- triiron silicide (111) [Fm3̄m]/titanium monosilicide (001) [Pnma]: ML-r²SCAN+rVV10 (remark: this method failed a lab check) work of separation 3.97 J/m²
- niobium nitride (100) [Fm3̄m]/lead titanate (210) [P4mm]: ML-r²SCAN+rVV10 (remark: this method failed a lab check) work of separation 1.75 J/m²
- magnesium ditelluride (100) [Pa3̄]/copper(111) [Fm3̄m]: ML-r²SCAN+rVV10 (remark: this method failed a lab check) work of separation 1.44 J/m²
- TiTc(100) [Pm3̄m]/NdZn(100) [Pm3̄m], fit 2: ML-r²SCAN+rVV10 (remark: this method failed a lab check) work of separation 4.00 J/m²
- hafnium triselenide (101̄) [P2₁/m]/Ni₃Sn₄(001) [C2/m]: ML-r²SCAN+rVV10 (remark: this method failed a lab check) work of separation 1.05 J/m²
- barium hexafluorostannate (101̄0) [R3̄]/germanium selenide (100) [Pnma]: ML-r²SCAN+rVV10 (remark: this method failed a lab check) work of separation 0.18 J/m²
- 4H silicon carbide (112̄0)/cadmium cyanamide (112̄0) [R3̄m]: ML-r²SCAN+rVV10 (remark: this method failed a lab check) work of separation 1.58 J/m²
- chromium dioxide (110) [P4₂/mnm]/hafnium diselenide (0001) [P3̄m1]: ML-r²SCAN+rVV10 (remark: this method failed a lab check) work of separation 0.34 J/m²
- calcium oxide (100) [Fm3̄m]/yttrium niobate (010) [C2/c]: ML-r²SCAN+rVV10 (remark: this method failed a lab check) work of separation 0.86 J/m²
- yttrium nitride (100) [Fm3̄m]/dicalcium silicide (011) [Pnma]: ML-r²SCAN+rVV10 (remark: this method failed a lab check) work of separation 0.96 J/m²
- barium molybdate (101) [I4₁/a]/silicon nitride (0001) [P6₃/m]: ML-r²SCAN+rVV10 (remark: this method failed a lab check) work of separation 1.79 J/m²
- cadmium selenide (111)A [F4̄3m]/barium zinc oxysulfide (110) [Cmcm]: ML-r²SCAN+rVV10 (remark: this method failed a lab check) work of separation 1.04 J/m²
- PtCoO₂(0001) [R3̄m]/manganese titanate (0001) [R3̄]: ML-r²SCAN+rVV10 (remark: this method failed a lab check) work of separation 3.01 J/m²
- TmAu(111) [Pm3̄m]/lithium niobate (112̄0) [R3c]: ML-r²SCAN+rVV10 (remark: this method failed a lab check) work of separation 2.39 J/m²
- rhodium monotelluride (101̄1) [P6₃/mmc]/lutetium oxide (110) [Ia3̄]: ML-r²SCAN+rVV10 (remark: this method failed a lab check) work of separation 0.96 J/m²
- palladium(111) [Fm3̄m]/BaMg₂Bi₂(0001) [P3̄m1], fit 2: ML-r²SCAN+rVV10 (remark: this method failed a lab check) work of separation 2.30 J/m²
- YCu₅(0001) [P6/mmm]/SrZn₂P₂(0001) [P3̄m1]: ML-r²SCAN+rVV10 (remark: this method failed a lab check) work of separation 1.89 J/m²
- I41/amd YPO4(100) on R-3m RbLaSe2(10-14), fit 2: ML-r²SCAN+rVV10 (remark: this method failed a lab check) work of separation 0.66 J/m²
- neodymium oxide (011̄1) [P3̄m1]/Bi₂GeO₅(100) [Cmc2₁]: ML-r²SCAN+rVV10 (remark: this method failed a lab check) work of separation 1.55 J/m²
- I-42m Cu2CdGeSe4(001) on Fm-3m CaS(100), fit 2: ML-r²SCAN+rVV10 (remark: this method failed a lab check) work of separation 0.60 J/m²
- indium monoselenide (0001) [P6₃/mmc]/zirconia(001) [P4₂/nmc]: ML-r²SCAN+rVV10 (remark: this method failed a lab check) work of separation 0.28 J/m²
- TmTl(100) [Pm3̄m]/dimolybdenum nitride (001) [I4₁/amd], fit 2: ML-r²SCAN+rVV10 (remark: this method failed a lab check) work of separation 3.46 J/m²
- Co₂FeAl(100) [Fm3̄m]/aluminum tetraoxycarbide (110) [Cmc2₁]: ML-r²SCAN+rVV10 (remark: this method failed a lab check) work of separation 1.55 J/m²
- tin telluride (111) [Fm3̄m]/indium monoselenide (0001) [P6̄m2]: ML-r²SCAN+rVV10 (remark: this method failed a lab check) work of separation 0.26 J/m²
- Hf₂N₂S(0001) [P3̄m1]/titanium carbide (100) [Fm3̄m]: ML-r²SCAN+rVV10 (remark: this method failed a lab check) work of separation 1.90 J/m²
- cadmium cyanamide (011̄2) [R3̄m]/tungsten diselenide (0001) [P6₃/mmc]: ML-r²SCAN+rVV10 (remark: this method failed a lab check) work of separation 0.37 J/m²
- I4/mmm In(110) on P63/mmc Hf2S(10-10), fit 4: ML-r²SCAN+rVV10 (remark: this method failed a lab check) work of separation 1.76 J/m²
- CoPt(001) [P4/mmm]/lanthanum aluminate (100) [Pm3̄m]: ML-r²SCAN+rVV10 (remark: this method failed a lab check) work of separation 2.02 J/m²
- Ti₂AlC(0001) [P6₃/mmc]/copper(111) [Fm3̄m]: ML-r²SCAN+rVV10 (remark: this method failed a lab check) work of separation 4.27 J/m²
- silver(111) [Fm3̄m]/lanthanum zirconate (110) [Fd3̄m]: ML-r²SCAN+rVV10 (remark: this method failed a lab check) work of separation 0.56 J/m²
- molybdenum diselenide (0001) [P6₃/mmc]/tin telluride (100) [Fm3̄m]: ML-r²SCAN+rVV10 (remark: this method failed a lab check) work of separation 0.35 J/m²
- Fm-3m Rh(111) on I41/a BaAu2O4(110): ML-r²SCAN+rVV10 (remark: this method failed a lab check) work of separation 2.49 J/m²